Calculated results with some random noise added

- C (Fd-3m), +1 state of F_int, diamond-cubic: approximate r2SCAN (remark: The program warned of excitonic_instability at the lowest form or on the highest hop, so an electronic state may not be the lowest; At the highest saddle the closed shell isn't the lowest electronic state; If the spin changes on the way, to 2 unpaired electrons, the barrier in HSE06 could be as low as 4.49 eV) rate-limiting migration barrier (in all three dimensions) 4.01 eV
- Al2O3 (C2/m), vanadium migration by the interstitial mechanism, θ-phase, charge +2, unpaired electrons: 3: approximate DFT-r2SCAN (remark: r2SCAN's barrier changed by +0.36 eV from the smaller supercell to the larger, so it may not be converged in the cell's size; By the program's test, r2SCAN's top is a crossing of two electronic states, and not a smooth saddle) migration barrier (along [0 1 0]) 1.15 eV